Machine-learning estimates, not calculations

Q: What does estimated HSE06 give for Na on Si's site next to interstitial Li in alpha-quartz SiO2 (P3221) (remark: shallow levels aren't counted)?
A: The trap level E<sub>t</sub> − E<sub>v</sub> (+/0) is 1.04 eV.

Q: What does ML-predicted HSE06 give for Ta on Zr's site next to Zn on Hf's site in HfZrO4 (Pc) (an ordered alloy) (remark: shallow levels aren't counted)?
A: The trap level E<sub>t</sub> − E<sub>v</sub> (3+/2+) is 0.28 eV.

Task: estimate the estimated HSE06 result for a Co<sub>i</sub>-Mg<sub>Ga</sub> pair in hexagonal gallium mononitride (remark: shallow levels aren't counted).
Answer: trap level E<sub>t</sub> − E<sub>v</sub> (2+/+) 0.43 eV

Task: estimate the ML-predicted HSE06 result for a V<sub>In</sub>-Sc<sub>In</sub> pair in zinc blende indium monophosphide (remark: shallow levels aren't counted).
Answer: trap level E<sub>t</sub> − E<sub>v</sub> (-/2-) 0.69 eV

Task: estimate the surrogate HSE06 result for a Cu<sub>i</sub>-As<sub>Si</sub> pair in c-elemental silicon (remark: shallow levels aren't counted).
Answer: trap level E<sub>t</sub> − E<sub>v</sub> (2+/+) 0.57 eV

Q: What does ML-estimated HSE06 give for a C<sub>i</sub>-Si<sub>Ge</sub> pair in hexagonal germanium oxide (remark: shallow levels aren't counted)?
A: The trap level E<sub>t</sub> − E<sub>v</sub> (0/2-) is 5.04 eV.

Q: What does ML-HSE06 give for a Ni<sub>i</sub>-F<sub>O</sub> pair in baddeleyite-type hafnium dioxide (remark: shallow levels aren't counted)?
A: The trap level E<sub>t</sub> − E<sub>v</sub> (-/3-) is 5.63 eV.

Q: What does ML-predicted HSE06 give for a Sn<sub>Si</sub>-Ga<sub>Si</sub> pair in beta-trisilicon tetranitride (P6<sub>3</sub>/m) (remark: shallow levels aren't counted)?
A: The trap level E<sub>t</sub> − E<sub>v</sub> (-/3-) is 4.68 eV.

Task: estimate the surrogate HSE06 result for a Mn<sub>i</sub>-F<sub>O</sub> pair in monoclinic gallia (remark: shallow levels aren't counted).
Answer: trap level E<sub>t</sub> − E<sub>v</sub> (3+/2+) 2.21 eV

Q: What does ML-predicted HSE06 give for a Zn<sub>Ti</sub>-Mg<sub>Ti</sub> pair in anatase (titanium(IV) oxide) (remark: shallow levels aren't counted)?
A: The trap level E<sub>t</sub> − E<sub>v</sub> (2-/4-) is 1.54 eV.

Task: estimate the surrogate HSE06 result for Br on As's site next to Se on As's site in zinc-blende GaAs (F-43m) (remark: shallow levels aren't counted).
Answer: trap level E<sub>t</sub> − E<sub>v</sub> (3+/+) 0.73 eV

Task: estimate the ML-estimated HSE06 result for a K<sub>Ga</sub>-I<sub>O</sub> pair in indium gallium zinc oxide (P2/m) (ordered alloy phase) (remark: shallow levels aren't counted).
Answer: trap level E<sub>t</sub> − E<sub>v</sub> (3+/+) 0.51 eV

Q: What does estimated HSE06 give for a Cl<sub>i</sub>-As<sub>O</sub> pair in wurtzite zinc monoxide (P6<sub>3</sub>mc) (remark: shallow levels aren't counted)?
A: The trap level E<sub>t</sub> − E<sub>v</sub> (2+/+) is 0.52 eV.

Task: estimate the estimated HSE06 result for C on N's site next to Ca on Si's site in Si2N2O (Cmc21) (remark: shallow levels aren't counted).
Answer: trap level E<sub>t</sub> − E<sub>v</sub> (0/-) 1.85 eV

Q: What does ML-estimated HSE06 give for a Ta<sub>Al</sub>-Si<sub>Al</sub> pair in wurtzite aluminium nitride (remark: shallow levels aren't counted)?
A: The trap level E<sub>t</sub> − E<sub>v</sub> (3+/2+) is 2.96 eV.

Task: estimate the ML-estimated HSE06 result for I on S's site next to Re on Mo's site in 2H-MoS2 (P63/mmc) (remark: shallow levels aren't counted).
Answer: trap level E<sub>t</sub> − E<sub>v</sub> (+/0) 1.31 eV

Q: What does ML-predicted HSE06 give for Si on C's site next to interstitial Mn in C (Fd-3m) (remark: shallow levels aren't counted)?
A: The trap level E<sub>t</sub> − E<sub>v</sub> (+/0) is 3.91 eV.

Q: What does ML-estimated HSE06 give for a P<sub>Al</sub>-Mg<sub>Al</sub> pair in α-aluminium oxide (R-3c) (remark: shallow levels aren't counted)?
A: The trap level E<sub>t</sub> − E<sub>v</sub> (3-/5-) is 7.76 eV.

Q: What does ML-HSE06 give for Mg on Zr's site next to interstitial C in monoclinic ZrO2 (P21/c) (remark: shallow levels aren't counted)?
A: The trap level E<sub>t</sub> − E<sub>v</sub> (2+/-) is 3.35 eV.

Task: estimate the surrogate HSE06 result for a Li<sub>Ti</sub>-Fe<sub>Ti</sub> pair in antiferrodistortive strontium titanium oxide (remark: shallow levels aren't counted).
Answer: trap level E<sub>t</sub> − E<sub>v</sub> (4-/5-) 3.3 eV

Q: What does ML-HSE06 give for an In<sub>Zn</sub>-F<sub>S</sub> pair in zinc blende ZnS (F-43m) (remark: shallow levels aren't counted)?
A: The trap level E<sub>t</sub> − E<sub>v</sub> (2+/0) is 1.86 eV.

Task: estimate the surrogate HSE06 result for a Si<sub>i</sub>-K<sub>i</sub> pair in 4H-carborundum (P6<sub>3</sub>mc) (remark: shallow levels aren't counted).
Answer: trap level E<sub>t</sub> − E<sub>v</sub> (3+/2+) 1.35 eV

Task: estimate the estimated HSE06 result for a Te<sub>O</sub>-Na<sub>Mg</sub> pair in magnesium monoxide (Fm-3m) (remark: shallow levels aren't counted).
Answer: trap level E<sub>t</sub> − E<sub>v</sub> (+/0) 1.81 eV

Q: What does estimated HSE06 give for a Cr<sub>i</sub>-W<sub>Ga</sub> pair in zinc blende gallium(III) antimonide (remark: shallow levels aren't counted)?
A: The trap level E<sub>t</sub> − E<sub>v</sub> (2+/+) is 0.09 eV.